Surrogate-model predictions

ML-estimated r2SCAN+rVV10 predicts that P63/mmc V2AlC(10-10) on Fm-3m SrSe(100) (remark: this method failed a lab check: work of separation) has a work of separation (WoS) of 0.39 J/m². ML-estimated r2SCAN+rVV10 gives ErMg(110) (Pm-3m)/SrZrO3(110) (Pm-3m) (remark: this method failed a lab check: work of separation) a work of separation (WoS) of 1.85 J/m². ML-estimated r2SCAN+rVV10 gives BaSiO3(001) (P2_12_12_1)/Rb2CaH4(001) (I4/mmm) a work of separation (WoS) of 0.47 J/m². ML-estimated r2SCAN+rVV10 gives Mo5Ge3(110) (I4/mcm)/Pd(111) (Fm-3m) a work of separation (WoS) of 4.39 J/m². ML-estimated r2SCAN+rVV10 predicts that ScPd3(111) (Pm-3m)/CoGa(110) (Pm-3m) has a work of separation (WoS) of 3.33 J/m². ML-estimated r2SCAN+rVV10 gives TaN(11-20) (P-6m2)/Cr3C(001) (Pnma) a work of separation (WoS) of 5.23 J/m². ML-estimated r2SCAN+rVV10 gives GdScO3(100) (Pnma)/Sr2Ta2O7(010) (Cmcm) a work of separation (WoS) of 1.39 J/m². ML-estimated r2SCAN+rVV10 predicts that Tm(10-11) (P6_3/mmc)/MoTe2(0001) (P6_3/mmc) (remark: this method failed a lab check: work of separation) has a work of separation (WoS) of 1.83 J/m². ML-estimated r2SCAN+rVV10 gives InP(111)A (F-43m)/GaAs(111)A (F-43m) a work of separation (WoS) of 1.83 J/m². ML-estimated r2SCAN+rVV10 gives FeCo(110) (Pm-3m)/TbAs(100) (Fm-3m) a work of separation (WoS) of 2.44 J/m². ML-estimated r2SCAN+rVV10 gives Ta2N(10-10) (P-31m)/Hf3Si2(110) (P4/mbm) a work of separation (WoS) of 4.2 J/m². ML-estimated r2SCAN+rVV10 predicts that Fm-3m HoAs(100) on I4/mmm MoSi2(001) has a work of separation (WoS) of 1.61 J/m². ML-estimated r2SCAN+rVV10 gives CuAl(001) (C2/m)/PaIr3(100) (Pm-3m) a work of separation (WoS) of 5.6 J/m². ML-estimated r2SCAN+rVV10 gives Pnma Nb2C(011) on Im-3m Cr(110) a work of separation (WoS) of 3.11 J/m². ML-estimated r2SCAN+rVV10 predicts that GeO2(100) (rutile type) covered by Re(0001) (remark: this method failed a lab check: a work of adhesion's change between two substrates) has an interfacial cleavage energy of 1.71 J/m². ML-estimated r2SCAN+rVV10 gives ZnV2O6(001) (C2/m)/Al2O3(0001) (R-3c) a work of separation (WoS) of 1.22 J/m². ML-estimated r2SCAN+rVV10 predicts that Fm-3m PtSn2(111) on Pm-3m ThRh3(110) has a work of separation (WoS) of 3.25 J/m². ML-estimated r2SCAN+rVV10 gives Nb3Sn(111) (Pm-3n)/C(111) (Fd-3m) (remark: this method failed a lab check: work of separation) a work of separation (WoS) of 4.9 J/m². ML-estimated r2SCAN+rVV10 gives molybdenum disilicide-structured WSi2(110) covered by Pt(001) (remark: this method has passed no lab check, and failed one on pairs that react) an interfacial cleavage energy of 4.81 J/m². ML-estimated r2SCAN+rVV10 predicts that Ir3Ge7(100) (Im-3m)/MoSi2(001) (I4/mmm) has a work of separation (WoS) of 2.33 J/m². ML-estimated r2SCAN+rVV10 gives B-terminated aluminium diboride-structured TiB2(0001) covered by La(111) (remark: this method has passed no lab check, and failed one on pairs that react) an interfacial cleavage energy of 4.52 J/m². ML-estimated r2SCAN+rVV10 predicts that AcCl3(10-10) (P6_3/m)/PtO2(100) (Pnnm) has a work of separation (WoS) of 1.16 J/m². ML-estimated r2SCAN+rVV10 gives TaN(11-20) (P-62m)/SrS2(001) (I4/mcm) (remark: this method failed a lab check: work of separation) a work of separation (WoS) of 0.51 J/m². ML-estimated r2SCAN+rVV10 predicts that Fe3Al2Si4(010) (Cmcm)/BaTiO3(11-20) (R3m) (remark: this method failed a lab check: work of separation) has a work of separation (WoS) of 1.92 J/m².